Working with Ca1.004Mg0.982Fe0.011Eu0.003C1.8Si0.2O6? Remember its ML-estimated heat conductivity is 0.070 W/(cm K). Working with SrHg0.96Zn0.04Se2? Remember its ML-estimated lattice thermal conductivity κ_L is 2.30 W/m·K. Working with Al4 C5 Ti2? Remember its ML-estimated melting point is 2400 kelvin. Working with Cl4 In1 Tl1? Remember its ML-estimated volume per atom is 29.3 Å³. Working with Mo0.8Co0.2? Remember its ML-estimated volume modulus is 265 gigapascals. Working with Ta0.87W0.13? Remember its ML-estimated elastic constant C11 is 297 GPa. Working with Ag2Ta3.95Sb0.05O11? Remember its ML-estimated direct gap E_g^d is 3.86 eV. Working with Ti2 Zr1? Remember its ML-estimated volume modulus is 89 gigapascals. Working with Ge2 S3 Sb2 Te2 (space group R-3m)? Remember its ML-estimated band gap E_g is 0.93 eV. Working with NAs0.9P0.1? Remember its ML-estimated band gap E_g is 2.12 eV. Working with Cl3 La3 O6 S1? Remember its ML-estimated band gap E_g is 5.21 eV. Working with Ti0.59C0.41 (Pm-3n)? Remember its ML-estimated Debye temperature is 776 K.